Surrogate-model predictions

ML-estimated r2SCAN+rVV10 gives the Sc (0001)–SnO<sub>2</sub> (100) interface (remark: this method failed a lab check: a work of adhesion's change between two substrates) an ideal work of separation (W<sub>sep</sub>) of 6.07 J m⁻².
ML-estimated r2SCAN+rVV10 gives YGe (001) [Cmcm] on V<sub>3</sub>Sb (110) [Pm-3n] a separation work of 3.39 J m⁻².
ML-estimated r2SCAN+rVV10 gives Fm-3m Rh2P(110) on Fm-3m Ag(110) a separation work of 2.13 J m⁻².
ML-estimated r2SCAN+rVV10 gives Pd<sub>5</sub>B<sub>2</sub> (100) [C2/c] on Si (110) [Fd-3m] (remark: this method failed a lab check: work of separation) a separation work of 3.13 J m⁻².
ML-estimated r2SCAN+rVV10 predicts that 4H SiC (11-20) on ZnSnF<sub>6</sub> (01-12) [R-3] has a separation work of 2.56 J m⁻².
ML-estimated r2SCAN+rVV10 predicts that hexagonal CaIn2P2(0001) on a cubic Tl2PtCl6(111) substrate has a separation work of 1.08 J m⁻².
ML-estimated r2SCAN+rVV10 predicts that the La (001)–MgO (110) interface (remark: this method failed a lab check: a work of adhesion's change between two substrates) has an ideal work of separation (W<sub>sep</sub>) of 1.86 J m⁻².
ML-estimated r2SCAN+rVV10 predicts that Pt<sub>2</sub>Si<sub>3</sub> (0001) [P6<sub>3</sub>/mmc] on V<sub>3</sub>Sb (111) [Pm-3n] has a separation work of 4.07 J m⁻².
ML-estimated r2SCAN+rVV10 predicts that Fm-3m Na2Se(111) on F-43m ZnSe(110) has a separation work of 0.26 J m⁻².
ML-estimated r2SCAN+rVV10 predicts that TiB<sub>2</sub> (10-11) [P6/mmm] on HoHg (110) [Pm-3m] has a separation work of 2.61 J m⁻².
ML-estimated r2SCAN+rVV10 predicts that Pd<sub>2</sub>Ge (10-10) [P-62m] on LaAsTe (101) [Pnma] (remark: this method failed a lab check: work of separation) has a separation work of 1.32 J m⁻².
ML-estimated r2SCAN+rVV10 predicts that Co<sub>2</sub>FeAl (110) [Fm-3m] on YPt<sub>2</sub> (110) [Fd-3m] has a separation work of 3.39 J m⁻².
ML-estimated r2SCAN+rVV10 gives the Sn (100)–ScN (001) interface (remark: this method failed its lab check) an ideal work of separation (W<sub>sep</sub>) of 0.76 J m⁻².
ML-estimated r2SCAN+rVV10 predicts that Ta<sub>3</sub>Al<sub>2</sub>C (100) [P4<sub>1</sub>32] on Nb<sub>5</sub>Se<sub>4</sub> (100) [I4/m] has a separation work of 1.68 J m⁻².
ML-estimated r2SCAN+rVV10 predicts that Ibam Ti6Ge5(010) on I4/m Ga2Te5(101) (remark: this method failed a lab check: work of separation) has a separation work of 1.72 J m⁻².
ML-estimated r2SCAN+rVV10 predicts that Be (10-11) [P6<sub>3</sub>/mmc] on Ta<sub>2</sub>Ni (110) [I4/mcm] has a separation work of 4.65 J m⁻².